Machine-learning estimates, not calculations

According to ML-HSE06, migration of the Re_C–Vac_C pair in 3C-SiC (F-43m, no. 216) (1- charge state) has a migration barrier of 4.74 eV.